Surrogate-model predictions

crystal  method  remark  work of separation [J/m²]
CuS(0001) on top of CuAl<sub>2</sub>(211)  ML-r2SCAN+rVV10  -  1.8
TiAl<sub>3</sub>(001) on top of CdZnTe<sub>2</sub>(001) [zincblende (100)]  ML-r2SCAN+rVV10  this method failed a lab check: work of separation  1.5
TiIr<sub>3</sub>(111) on top of RuAs<sub>2</sub>(001)  ML-r2SCAN+rVV10  this method failed a lab check: work of separation  3.5
ZrB<sub>2</sub>(10-11) on top of MgH<sub>2</sub>(110)  ML-r2SCAN+rVV10  this method failed a lab check: work of separation  1.6
cubic CdSe(100) on top of Na<sub>3</sub>AgO<sub>2</sub>(110)  ML-r2SCAN+rVV10  -  1
W<sub>2</sub>C(010) on top of PtSn(10-10)  ML-r2SCAN+rVV10  -  2.6
SrPd<sub>5</sub>(0001) on top of TaSi<sub>2</sub>(0001)  ML-r2SCAN+rVV10  -  4.4
WB(001) on top of ZnCl<sub>2</sub>(010)  ML-r2SCAN+rVV10  this method failed a lab check: work of separation  0.9
Ti<sub>3</sub>AlN(111) on top of Na(100)  ML-r2SCAN+rVV10  -  1.1
CuBr(110) on top of Ge<sub>2</sub>ON<sub>2</sub>(110)  ML-r2SCAN+rVV10  -  0.8
Ag(111) deposited on MgB-terminated MgB<sub>2</sub>(10−14)  ML-r2SCAN+rVV10  this method has passed no lab check, and failed one on pairs that react  2
Fm-3m Al(110) on Pm-3m YZn(100)  ML-r2SCAN+rVV10  -  2.5
CoSi(111) on top of FeSn(0001)  ML-r2SCAN+rVV10  -  3.6
Ta<sub>2</sub>Se<sub>3</sub>(10-1) on top of TiIr<sub>3</sub>(100)  ML-r2SCAN+rVV10  -  2.1
Ti<sub>3</sub>AlC<sub>2</sub>(0001) on top of MgGeP<sub>2</sub>(110)  ML-r2SCAN+rVV10  this method failed a lab check: work of separation  3.2
MgAu(110) on top of Pt<sub>5</sub>Se<sub>4</sub>(001)  ML-r2SCAN+rVV10  -  1.8
cubic CdS(110) on top of Rb<sub>2</sub>PbCl<sub>6</sub>(110)  ML-r2SCAN+rVV10  -  0.2
Pm-3m ScF3(100) on I4/m Ba2CaWO6(001)  ML-r2SCAN+rVV10  -  1.6
LaRh<sub>2</sub>(100) on top of rhombohedral LaAlO<sub>3</sub>(01-12)  ML-r2SCAN+rVV10  this method failed a lab check: work of separation  3.1
RbBr(100) on top of Sr<sub>2</sub>TiO<sub>4</sub>(001)  ML-r2SCAN+rVV10  -  0.3
Ta(110) deposited on rutile-type SiO<sub>2</sub>(100)  ML-r2SCAN+rVV10  this method failed a lab check: a work of adhesion's change between two substrates  1.4
Ca<sub>2</sub>PI(10-14) on top of LuNiSb(100)  ML-r2SCAN+rVV10  -  1.7
MgAu(100) on top of LaOCl(001)  ML-r2SCAN+rVV10  this method failed a lab check: work of separation  0.4
Im-3m V(100) on P21/c Co2Al9(001)  ML-r2SCAN+rVV10  -  4.4